Approximate values from a learned model for possibly hypothetical materials:

formula, theory, remark, estimated optical band gap (Tauc) [eV]
a-Sn0.37P0.25Te0.38, ML-r2SCAN with HSE06's shift, a learned potential made the glass; this method failed a lab check, 0.38
a-Si0.31Al0.25Na0.24La0.2O1.42, ML-r2SCAN with HSE06's shift, a learned potential made the glass; this method failed a lab check, 6.18
a-Zn0.39Sn0.2Se0.41, ML-r2SCAN with HSE06's shift, a learned potential made the glass; this method failed a lab check, 1.15
amorphous As7Bi14Se79, ML-r2SCAN with HSE06's shift, a learned potential made the glass; this method failed a lab check, 1.31
a-Hf0.47La0.36Ta0.17O1.9, ML-r2SCAN with HSE06's shift, a learned potential made the glass; this method failed a lab check, 5.19
"amorphous aluminum silicon oxynitride (Si/(Al+Si) = 0.35, N/(N+O) = 0.91)", ML-r2SCAN with HSE06's shift, a learned potential made the glass; this method failed a lab check, 4.29
amorphous Mo42Ta26Hf16Ti16 oxide, ML-r2SCAN with HSE06's shift, a learned potential made the glass; this method failed a lab check, 4.07
amorphous (SiO2)0.443(TiO2)0.324(B2O3)0.081(BaO)0.151, ML-r2SCAN with HSE06's shift, a learned potential made the glass; this method failed a lab check, 4.53